Approximate values from a learned model for real and hypothetical materials (not calculations):

We ran ML-r2SCAN meta-GGA on Nb3Se (P-6m2) and found that its resistivity ρ at 300 K is 38.6 micro-ohm cm. When Cs3Au2F (Cmcm) is calculated with ML-r2SCAN0, the ε(0) is 8.0. We ran ML-r2SCAN+rVV10 with HSE06 band edges on C(110) (Fd-3m) covered by Pd13Te3(100) (Fd-3m), lattice match 2 (remark: this method failed a lab check) and found that its n-type barrier height is 3.97 eV. We ran an ML model of a learned potential on amorphous Sb75Al25 oxide and found that its density is 4.19 g cm⁻³. When BaSnO3(110) (Pm-3m) with a TaRuSb(110) (F-43m) overlayer, lattice match 2 is calculated with ML-r2SCAN+rVV10 with HSE06 band edges, the valence-band edge of TaRuSb above that of BaSnO3 is 2.84 eV. We ran ML-r2SCAN meta-GGA on Dy3Mn11 (Immm) and found that its E_f is -0.07 eV atom⁻¹. When P63/mmc CuAlO2(10-10) on R-3c AlF3(11-20) is calculated with ML-r2SCAN+rVV10 (remark: this method failed a lab check), the interfacial work of separation is 0.89 J/m². When LiCa2YHf3ZrO12 (P4_1) is calculated with ML-r2SCAN meta-GGA, the hole effective mass mp* is 5.8 m_e. When the (010) surface of LaZnBi4 (Immm) is calculated with ML-RPBE, the work function φ is 3.92 eV. We ran ML-r2SCAN+rVV10 with HSE06 band edges on HfO2(001) (P4_2/nmc) with a Ga2AsP(100) (P-4m2) [zincblende (110)] overlayer and found that its valence-band edge of Ga2AsP above that of HfO2 is 4.01 eV. When the MgF2(110) (P4_2/mnm)/NiSi(001) (Pnma) interface is calculated with ML-r2SCAN+rVV10 (remark: this method failed a lab check), the interfacial work of separation is 0.68 J/m². When C28H32O4S2 (P-1) is calculated with ML-r2SCAN+rVV10, the hole effective mass mp* is 9.2 m_e. We ran ML-r2SCAN+rVV10 on Y3SiCSe (Fmmm) and found that its compression modulus is 88 GPa. We ran ML-r2SCAN+rVV10 on tin zirconium gallium tungsten oxide glass (Zr/(Sn+Zr+Ga+W) = 0.21, Ga/(Sn+Zr+Ga+W) = 0.21, W/(Sn+Zr+Ga+W) = 0.19) (remark: a learned potential made the glass) and found that its per-atom formation energy is -2.29 eV atom⁻¹. When Ca6HfO8 (Fm-3m) is calculated with ML-r2SCAN+rVV10, the E_f is -3.39 eV atom⁻¹. When the ordered Cs0.25Rb0.75MgBr3 (001) surface (Pm) is calculated with ML-r2SCAN+rVV10, the surface formation energy is 0.26 J/m². We ran ML-r2SCAN+rVV10 on C3Au5KN2O5 (Pnnm) and found that its hole effective mass mp* is 0.67 m_e. We ran ML-r2SCAN meta-GGA on FeCo7Si6 (Pm-3m) and found that its E_f is -0.33 eV atom⁻¹. We ran ML-r2SCAN meta-GGA on RhPdAl2 (Pmma) and found that its plasma energy is 5.68 eV. We ran ML-r2SCAN+rVV10 on the Ti2NbAs2 (211) surface (P4/mbm) and found that its surface formation energy is 1.65 J/m². When HfScSiON glass (29.8 at.% Hf, 4.5 at.% Sc, 3 at.% Si, 43.9 at.% O and 18.8 at.% N) is calculated with ML-r2SCAN with HSE06's shift (remark: a learned potential made the glass; this method failed a lab check), the estimated Tauc band gap is 3.75 eV. When crystalline Mo3WN4 on top of a-HfSiO4 is calculated with ML-r2SCAN meta-GGA (remark: a learned potential made the glass; this method failed a lab check), the effective work function of the metal on the dielectric is 4.51 eV. When C38H34N6 (P-1) is calculated with ML-r2SCAN+rVV10, the hole effective mass mp* is 8.1 m_e. We ran ML-r2SCAN with HSE06 band edges on Co at the O position (CoO) in ordered Mg0.25Zn0.75O (Pmn2_1) (remark: further charges may be stable) and found that its (+/0) donor level above the valence band is 2.16 eV.